Neural-network predictions for materials that may not exist (not simulated directly).

When Gd5Si3 on CdSe(10-10) is calculated with ML-r2SCAN with HSE06 band edges (remark: this method failed a lab check; 4f levels left out), the p-type Schottky barrier is 1.79 eV.

We ran ML-r2SCAN with HSE06 band edges on a CoZn13/4H-SiC(0001) Schottky contact (remark: this method failed a lab check) and found that its p-type Schottky barrier is 1.71 eV.

We ran ML-r2SCAN with HSE06 band edges on a Zr2Cu/gallium antimonide (001) Schottky contact (remark: this method failed a lab check) and found that its p-type Schottky barrier is 0.25 eV.

We ran ML-r2SCAN with HSE06 band edges on a lutetium/4H-SiC(0001) Schottky contact (remark: this method failed a lab check) and found that its p-type Schottky barrier is 1.88 eV.

We ran ML-r2SCAN with HSE06 band edges on an yttrium dodecaboride/silicon(001) Schottky contact, with Ca segregated at the interface (remark: this method failed a lab check) and found that its p-type Schottky barrier is 0.88 eV.

We ran ML-r2SCAN with HSE06 band edges on Y5Sn3 on c-BN(001) (remark: this method failed a lab check) and found that its p-type Schottky barrier is 2.55 eV.

When a Ni5Ga3/aluminum nitride (000-1) Schottky contact is calculated with ML-r2SCAN with HSE06 band edges (remark: this method failed a lab check), the p-type Schottky barrier is 2.65 eV.

We ran ML-r2SCAN with HSE06 band edges on a palladium diantimonide/gallium nitride (10-10) Schottky contact (remark: this method failed a lab check) and found that its p-type Schottky barrier is 2.03 eV.

We ran ML-r2SCAN with HSE06 band edges on a TaIr3/aluminum antimonide (110) Schottky contact (remark: this method failed a lab check) and found that its p-type Schottky barrier is 0.58 eV.

When an Er2Pt/diamond(110) Schottky contact is calculated with ML-r2SCAN with HSE06 band edges (remark: this method failed a lab check; 4f levels left out), the p-type Schottky barrier is 1.06 eV.

When a molybdenum disilicide/F-terminated diamond(111) Schottky contact is calculated with ML-r2SCAN with HSE06 band edges (remark: this method failed a lab check), the p-type Schottky barrier is 4.15 eV.

We ran ML-r2SCAN with HSE06 band edges on OsB2 on 3C-SiC(110) (remark: this method failed a lab check) and found that its p-type Schottky barrier is 1.65 eV.

When a V2Ga5/c-BN(110) Schottky contact is calculated with ML-r2SCAN with HSE06 band edges (remark: this method failed a lab check), the p-type Schottky barrier is 2.95 eV.

When an Y2Au/gallium arsenide (001) Schottky contact is calculated with ML-r2SCAN with HSE06 band edges (remark: this method failed a lab check), the p-type Schottky barrier is 1.00 eV.

We ran ML-r2SCAN with HSE06 band edges on TaN on AlGaN2(000-1) (remark: this method failed a lab check) and found that its p-type Schottky barrier is 2.39 eV.

When ErBi on InAs(001) is calculated with ML-r2SCAN with HSE06 band edges (remark: this method failed a lab check; 4f levels left out), the p-type Schottky barrier is 0.84 eV.